Values estimated by a neural network for known or invented materials (not simulated directly):

At the ML-r2SCAN with HSE06 band edges level, a film of dinickel silicide on aluminum nitride (0001) (remark: this method failed a lab check) shows an electron barrier of 2.72 eV. At the ML-r2SCAN+rVV10 level, a-Ta2O5–PbO–Al2O3–La2O3 (29.9 mol% Ta2O5, 50.7 mol% PbO, 11.9 mol% Al2O3, 7.5 mol% La2O3) (remark: a learned potential made the glass) shows a formation energy of -2.75 eV/atom. At the ML-r²SCAN level, a-In0.46Si0.22Al0.2Zr0.12O1.15N0.34 (remark: a learned potential made the glass) shows a static dielectric constant of 14.4. According to ML-r²SCAN, LiMgN (Pnma) has a predicted band gap of 2.91 eV. At the ML-r2SCAN+rVV10 level, K2GeSnF6 (R3) shows a hole mass of 2.74 m_e. At the ML model of a dielectric-dependent hybrid with spin–orbit coupling level, β-Al0.75Ga1.25O3/β-Al0.75In0.25GaO3 on β-Ga2O3(010) (remark: this method failed a lab check) shows a hole barrier from the first layer into the second of 0.00 eV. At the ML-r²SCAN level, the (100) surface of ZnHgGe2N4 (I-4) shows an ionization energy of 5.53 eV. At the ML-r2SCAN with HSE06's shift level, a-SiO2–GeO2–Y2O3 (69.6 mol% SiO2, 21.7 mol% GeO2, 8.7 mol% Y2O3) (remark: a learned potential made the glass; this method failed a lab check) shows a predicted Tauc gap of 5.97 eV.